Estimates for ideal, clean interfaces

PaIr3(100) (Pm-3m)/CaZn2As2(10-11) (P-3m1) interface
functional: ML-r²SCAN+rVV10
remark: this method failed a lab check: work of separation
W_sep: 2.48 J/m^2

ZrW2(100) (Fd-3m)/ZnS(100) (F-43m) interface
functional: ML-r²SCAN+rVV10
remark: this method failed a lab check: work of separation
W_sep: 3.64 J/m^2

LaOCl(001) (P4/nmm)/TlErS2(0001) (R-3m) interface
functional: ML-r²SCAN+rVV10
W_sep: 0.18 J/m^2

Bi(0001) (R-3m)/TiW(100) (Fd-3m) [bcc (100)] interface
functional: ML-r²SCAN+rVV10
W_sep: 2.13 J/m^2